Estimated by a model fitted to DFT

We ran surrogate r2SCAN+rVV10 on a monoclinic MoO2(010)/cubic ZrRh3(111) stack and found that its work of separation is 2.8 J/m2. When a cubic Cu3Au(110)/cubic HfRu(110) stack is calculated with surrogate r2SCAN+rVV10, the work of separation is 3.7 J/m2. When a tetragonal Ta2Si(112)/cubic AlSb(111)A stack is calculated with surrogate r2SCAN+rVV10 (remark: this method failed a lab check: work of separation), the work of separation is 2.7 J/m2. When a cubic PtSn2(110)/cubic V3Ge(100) stack is calculated with surrogate r2SCAN+rVV10, the work of separation is 2.5 J/m2. We ran surrogate r2SCAN+rVV10 on a trigonal SrMg2Sb2(0001)/orthorhombic Mg2PN3(100) stack and found that its work of separation is 0.9 J/m2. We ran surrogate r2SCAN+rVV10 on a cubic LiGa(110)/cubic LaAlO3(110) stack (remark: this method failed a lab check: work of separation) and found that its work of separation is 1.2 J/m2. We ran surrogate r2SCAN+rVV10 on a tetragonal In(001)/tetragonal TiAlN2(110) [rock salt (100)] stack and found that its work of separation is 0.9 J/m2. When P63/mmc PtSn(10-10) on F-43m ScAuSn(110) is calculated with surrogate r2SCAN+rVV10 (remark: this method failed a lab check: work of separation), the work of separation is 1.9 J/m2. When a cubic K(100)/cubic ZrN(100) stack is calculated with surrogate r2SCAN+rVV10, the work of separation is 0.4 J/m2. We ran surrogate r2SCAN+rVV10 on a trigonal La2O3(0001)/rhombohedral CdCl2(0001) stack and found that its work of separation is 0.4 J/m2. We ran surrogate r2SCAN+rVV10 on Pm-3m RuAl(110) on Fm-3m CaO(100) (remark: this method failed a lab check: work of separation) and found that its work of separation is 1.1 J/m2. When a hexagonal Nb4AlC3(0001)/cubic GaAs(100) stack is calculated with surrogate r2SCAN+rVV10 (remark: this method failed a lab check: work of separation), the work of separation is 2.9 J/m2. When an orthorhombic BiGaO3(001)/hexagonal AlN(10-10) stack is calculated with surrogate r2SCAN+rVV10, the work of separation is 1.9 J/m2. When the In(101)/SnO(001) interface is calculated with surrogate r2SCAN+rVV10 (remark: this method failed a lab check: a work of adhesion's change between two substrates), the work of separation is 0.4 J/m2. We ran surrogate r2SCAN+rVV10 on an orthorhombic PtGe(001)/cubic Cu(111) stack and found that its work of separation is 2.5 J/m2. When a monoclinic HfZrO4(102) [ferroelectric hafnia (210)]/orthorhombic CsS(011) stack is calculated with surrogate r2SCAN+rVV10, the work of separation is 1 J/m2. We ran surrogate r2SCAN+rVV10 on an orthorhombic FeP2(101)/orthorhombic KNbO3(100) stack and found that its work of separation is 0.4 J/m2. When Cmc21 MoP2(010) on P63/mmc NiSb(10-11) is calculated with surrogate r2SCAN+rVV10, the work of separation is 1.9 J/m2. When a cubic Cu3Au(110)/hexagonal WB2(0001) stack is calculated with surrogate r2SCAN+rVV10, the work of separation is 4 J/m2. We ran surrogate r2SCAN+rVV10 on a cubic Rh(110)/rhombohedral KErS2(0001) stack (remark: this method failed a lab check: work of separation) and found that its work of separation is 0.7 J/m2. We ran surrogate r2SCAN+rVV10 on Pnma FeB(001) on Fm-3m TiC(100) and found that its work of separation is 3 J/m2. When a cubic CaS(100)/cubic VFeSb(110) stack is calculated with surrogate r2SCAN+rVV10, the work of separation is 0.8 J/m2. When a tetragonal Cs2HgO2(001)/hexagonal K3Sb(0001) stack is calculated with surrogate r2SCAN+rVV10, the work of separation is 0.3 J/m2. We ran surrogate r2SCAN+rVV10 on a tetragonal CaHCl(001)/tetragonal CaWO4(001) stack and found that its work of separation is 0.7 J/m2. When P-3m1 TiTe2(0001) on Pm-3m VTc(111) is calculated with surrogate r2SCAN+rVV10, the work of separation is 1.9 J/m2. We ran surrogate r2SCAN+rVV10 on a tetragonal SrTiN2(001)/tetragonal InGaAs2(001) [zincblende (100)] stack and found that its work of separation is 1 J/m2. We ran surrogate r2SCAN+rVV10 on Pt3Sn(111) on RuO2(110) (rutile structure) (remark: this method has passed no lab check, and failed one on pairs that react) and found that its work of separation is 1.6 J/m2. When a cubic Pd(110)/tetragonal Bi2MgO6(110) stack is calculated with surrogate r2SCAN+rVV10 (remark: this method failed a lab check: work of separation), the work of separation is 2.6 J/m2. We ran surrogate r2SCAN+rVV10 on a cubic SrF2(110)/cubic Cs2TeCl6(110) stack and found that its work of separation is 0.2 J/m2. When a cubic Po(100)/hexagonal BN(0001) stack is calculated with surrogate r2SCAN+rVV10 (remark: this method failed a lab check: work of separation), the work of separation is 0.4 J/m2. We ran surrogate r2SCAN+rVV10 on a monoclinic MoTe2(001)/tetragonal HfO2(101) stack (remark: this method failed a lab check: work of separation) and found that its work of separation is 0.5 J/m2. We ran surrogate r2SCAN+rVV10 on a hexagonal Lu(10-11)/tetragonal V3S(100) stack and found that its work of separation is 3.3 J/m2.